Estimates, from a fitted model

Columns: ML-estimated dielectric constant; ML-estimated Debye temperature [kelvin]; ML-estimated thermal conductivity λ [W/(m K)]
Mn4CaCd3O12 | 27.3 510 2.88
Ba2YNb0.85Ta0.15Ce0.016O6.032 | 42.2 451 2.90
Tl2Ca3Ge6O18 | 10.6 383 2.57
PbTi0.7Sn0.3O3 | 408 304 1.54
Tb2Se3 | 19.8 239 1.36
WMoBiNaO8 | 25.8 289 1.43
In4Ti5Ca3O19 | 45.0 529 2.24
InSmS3 | 20.7 274 1.12
Sc2Hf2S2O5 | 20.1 431 4.10
SrBrI (Pnma) | 9.1 157 0.67
ReHO4 | 5.4 215 2.61
ZnCdSO (#186) | 9.3 283 5.9
SrRbB5H16O17 | 5.5 368 1.40
SrLi2Nb2O6.8F0.2 | 45.5 509 1.87
Ba2MnBiO6 | 33.1 348 1.66
Al0.9Ga0.1N | 9.3 893 27.7
HfKSN | 18.6 354 4.09
CaBe2As4H6O16 | 6.7 452 2.50
Er3Au5O12 | 11.2 313 3.81
PrSr4B3O10 | 11.1 401 1.41
LuCr2O4 (R-3m) | 13.0 472 4.65
V0.1Fe0.9F3 | 8.7 365 3.47
Zn2NbPrO6 | 25.9 428 1.80
K2CaTiO4 | 10.6 416 2.49